{"compound": "VN(100) (Fm-3m)/AlF3(11-20) (R-3c) interface", "method": "ML-r²SCAN+rVV10", "remark": "this method failed a lab check", "interfacial work of separation [J m⁻²]": 0.66}